Machine-learning estimates, not calculations

ML-predicted r2SCAN meta-GGA predicts that diffusion of C-site Zr via C vacancies in SiC in P6_3mc (4H, net charge +4) has a migration barrier of 5.13 eV.

estimated HSE06 hybrid DFT predicts that Sb at the Ga position paired with Cl at the O position in monoclinic Ga2O3 has a binding energy (positive if they attract) (Cl_O(+1) + Sb_Ga(0) → Cl_O–Sb_Ga(+1)) of 0.05 eV.

surrogate HSE06 hybrid DFT gives a H interstitial defect paired with Fe at the Al position in θ-Al2O3 a binding energy (positive if they attract) (Fe_Al(0) + H_i(+1) → Fe_Al–H_i(+1)) of 0.06 eV.

ML-HSE06 hybrid DFT gives diffusion of interstitial Mn in ZnO (net charge 0) a migration barrier of 0.62 eV.

ML-predicted HSE06 hybrid DFT gives diffusion of interstitial Si in YOF in R-3m (rhombohedral, net charge +4) a migration barrier of 2.1 eV.

estimated HSE06 hybrid DFT predicts that a vacancy on the Hf sublattice paired with Zn at the Hf position in HfZrO4 in Pc (an ordered alloy) (remark: shallow levels aren't counted) has a transition level above valence band (-1/-2) of 1.48 eV.

ML-predicted HSE06 hybrid DFT gives Ge at the Ga position paired with C at the As position in GaAs a binding energy (positive if they attract) (C_As(-1) + Ge_Ga(+1) → C_As–Ge_Ga(0)) of 0.34 eV.

ML-predicted HSE06 hybrid DFT gives P on N's site next to interstitial O in beta-Si3N4 in P63/m a binding energy (positive if they attract) (P_N(+2) + O_i(+1) → P_N–O_i(+3)) of 3.49 eV.

surrogate r2SCAN meta-GGA predicts that diffusion of interstitial W in BeO in P6_3mc (wurtzite, singly positive) has a migration barrier of 2 eV.

estimated HSE06 hybrid DFT gives Zn on Si's site next to interstitial Cl in diamond cubic Si in Fd-3m (remark: shallow levels aren't counted) a transition level above valence band (0/-1) of 0.48 eV.

ML-estimated HSE06 hybrid DFT gives Na at the Ge position paired with Be at the Ge position in rutile GeO2 a binding energy (positive if they attract) (Be_Ge(0) + Na_Ge(+1) → Be_Ge–Na_Ge(+1)) of 2.01 eV.

surrogate HSE06 hybrid DFT gives Fe at the In position paired with Cl at the O position in cubic In2O3 (remark: shallow levels aren't counted) a transition level above valence band (+1/0) of 1.83 eV.

ML-HSE06 hybrid DFT predicts that Mg on Sn's site next to Te on O's site in rutile SnO2 in P42/mnm has a binding energy (positive if they attract) (Mg_Sn(0) + Te_O(+2) → Mg_Sn–Te_O(+2)) of 4.06 eV.

estimated HSE06 hybrid DFT gives a Mn interstitial defect paired with B at the Ga position in GaN (remark: shallow levels aren't counted) a transition level above valence band (+3/+2) of 0.84 eV.

ML-HSE06 hybrid DFT gives Ga on Mg's site next to Sr on Mg's site in MgO in Fm-3m a binding energy (positive if they attract) (Ga_Mg(+1) + Sr_Mg(0) → Ga_Mg–Sr_Mg(+1)) of 0.11 eV.

ML-predicted HSE06 hybrid DFT predicts that Nb at the Hf position paired with Nb at the Hf position in m-HfO2 has a binding energy (positive if they attract) (Fermi level at mid-gap) of -0.13 eV.

ML-r2SCAN meta-GGA gives diffusion of interstitial P in AlAs (singly positive) a migration barrier of 0.84 eV.

ML-predicted HSE06 hybrid DFT predicts that Mo on Al's site next to interstitial Fe in wurtzite AlN in P63mc (remark: shallow levels aren't counted) has a transition level above valence band (+2/+1) of 2.33 eV.

ML-HSE06 hybrid DFT predicts that Y at the Sn position paired with Nb at the Sn position in tetragonal SnO has a binding energy (positive if they attract) (Nb_Sn(+1) + Y_Sn(+1) → Nb_Sn–Y_Sn(+2)) of -0.16 eV.

surrogate HSE06 hybrid DFT predicts that diffusion of Zn-site As via Zn vacancies in ZnSe (singly negative) has a migration barrier of 1.87 eV.

ML-HSE06 hybrid DFT gives C on Si's site next to interstitial N in α-quartz SiO2 in P3221 (remark: shallow levels aren't counted) a transition level below conduction band (0/-1) of 3.78 eV.

ML-predicted HSE06 hybrid DFT predicts that a H interstitial defect paired with In at the W position in 2H-WSe2 (remark: shallow levels aren't counted) has a transition level above valence band (0/-1) of 0.21 eV.

estimated HSE06 hybrid DFT predicts that a H interstitial defect paired with Ca at the Ga position in InGaZnO4 in P2/m (an ordered alloy) (remark: shallow levels aren't counted) has a transition level above valence band (+1/0) of 0.22 eV.

surrogate r2SCAN meta-GGA predicts that diffusion of N-site Cr via N vacancies in TaN in P-6m2 (WC-type) has a migration barrier of 4.77 eV.

ML-HSE06 hybrid DFT gives Si on In's site next to interstitial Na in zinc-blende InP in F-43m a binding energy (positive if they attract) (between neutral defects) of -0.4 eV.

ML-HSE06 hybrid DFT predicts that W on Al's site next to interstitial Cu in rhombohedral LaAlO3 in R-3c has a binding energy (positive if they attract) (between neutral defects) of 1.01 eV.

estimated HSE06 hybrid DFT gives a substitutional O dopant paired with a substitutional N dopant in C in Fd-3m a binding energy (positive if they attract) (N_C(0) + O_C(-1) → N_C–O_C(-1)) of 4.43 eV.

ML-HSE06 hybrid DFT predicts that Se at the O position paired with Br at the O position in tetragonal SrTiO3 in I4/mcm has a binding energy (positive if they attract) (Fermi level at the conduction band's bottom) of 0.08 eV.

ML-estimated r2SCAN meta-GGA gives diffusion of interstitial vanadium in Y3Al5O12 in Ia-3d (garnet, doubly positive) a migration barrier of 1.07 eV.

ML-estimated HSE06 hybrid DFT gives a C interstitial defect paired with a substitutional Au dopant in Ge a binding energy (positive if they attract) (Au_Ge(-1) + C_i(0) → Au_Ge–C_i(-1)) of 1.22 eV.

ML-estimated HSE06 hybrid DFT predicts that Ba at the Zr position paired with Ag at the Zr position in monoclinic ZrO2 in P2_1/c (remark: shallow levels aren't counted) has a transition level above valence band (-3/-5) of 2.59 eV.